Properties predicted by machine learning for materials that may not exist (not first-principles results)

## Nb3Sn in contact with BAs(001)
ML-r2SCAN with HSE06 band edges results
remark: this method failed a lab check
electron barrier: 1.18 eV

## β-(AlxGa1−x)2O3 (x = 0.25)/β-Al0.5In0.25Ga1.25O3 interface, (001) orientation, at the in-plane lattice constant of β-Al1.25Ga0.75O3
an ML model of a dielectric-dependent hybrid + SOC results
remark: this method failed a lab check
electron barrier from the first layer into the second: -0.28 eV

## a-Sn0.76In0.19Ba0.05Ox
ML-DFT-r2SCAN results
remark: a learned potential made the glass
static dielectric constant: 14.7

## BaGe6 in contact with AlGaN2(0001)
ML-r2SCAN with HSE06 band edges results
remark: this method failed a lab check
electron barrier: 0.81 eV

## BPS4 (I222, #23), Al on the B site (Al_B), at the defect's most favorable μ limit
ML-r2SCAN+rVV10 with HSE06 band edges results
remark: further charges may be stable
formation energy with Fermi level in mid gap: 0.19 eV

## BiGaTe (Cm, #8), Se on the Te site (Se_Te)
ML-r2SCAN+rVV10 with HSE06 band edges results
remark: further charges may be stable
transition level above valence band (0/-1): 1.58 eV

## Ca2CoGaO5 (P1)
ML-r2SCAN+U results
energy of formation: -2.41 eV per atom

## crystalline VW on amorphous HfSiO4
ML-DFT-r2SCAN results
remark: a learned potential made the glass
unrelaxed work of separation: 2.25 J/m²

## Na(RuH4ON2)Cl·H2O(100) surface (C2, #5), from the bulk band edges
ML-r2SCAN+rVV10 results
ionization potential: 4.30 eV

## Sn/CdS interface, (001) orientation, at the in-plane lattice constant of AlAs0.375Sb0.625
ML-HSE06 + SOC results
remark: this method failed a lab check
hole barrier from the first layer into the second: 1.67 eV

## In0.25Al0.375Ga0.375As/AlAs1−xPx (x = 0.5625) interface, (001) orientation, at the in-plane lattice constant of GaAs
ML-HSE06 + SOC results
remark: this method failed a lab check
hole barrier from the first layer into the second: 0.65 eV

## TiPdGe in contact with ZnO(0001)
ML-DFT-r2SCAN results
interface energy: -1.63 J/m²

## NbTi3P2 (I4mm)
ML-DFT-r2SCAN results
shear modulus: 89 GPa

## MgZn7O8 (Cm, #8), Eu on the Zn site (Eu_Zn)
ML-DD-RSH-CAM results
remark: further charges may be stable
transition level above valence band (+1/0): 3.00 eV

## Zn4(P2S6)3 (C2/m, #12), Br on the S site (Br_S)
ML-DD-RSH-CAM results
remark: further charges may be stable
transition level above valence band (+1/0): 1.97 eV

## MgRu3(112) surface (I4/mmm, #139)
ML-r2SCAN+rVV10 results
surface energy: 2.23 J/m²

## orthorhombic perovskite-structured LaInO3(001) with a Na(110) overlayer
ML-r2SCAN+rVV10 with HSE06 band edges results
electron barrier: 0.92 eV

## Rb3CrF7 (P4/mbm, #127)
ML-DFT-HSE06 results
estimated band gap: 2.73 eV

## bilayer GeTe3
ML-r2SCAN+rVV10 results
remark: this method failed a lab check
work of separation: 0.383 J/m²

## C8H14N4O (P-1, #2)
ML-r2SCAN+rVV10 results
estimated band gap: 3.87 eV

## InP/ZnxMg1−xSe (x = 0.25) interface, (001) orientation, at the in-plane lattice constant of InP
ML-HSE06 + SOC results
remark: this method failed a lab check
electron barrier from the first layer into the second: 0.64 eV

## Sr3Sc2As4O16 (C2/c), temperature: 300
ML-DFT-r2SCAN results
mean lattice thermal conductivity with one isotope of each element at 300 K by the Boltzmann equation in r2SCAN: 1.30 W/(m K)

## In0.3125Ga0.6875As/Al0.375Ga0.625As0.125P0.875 on GaAs(001)
ML-HSE06 + SOC results
remark: this method failed a lab check
electron barrier from the first layer into the second: 0.29 eV

## P63/mcm Y5Ge3(10-10) on I4/mmm Bi2O2Te(103)
ML-r2SCAN+rVV10 results
remark: this method failed a lab check
work of separation: 2.76 J/m²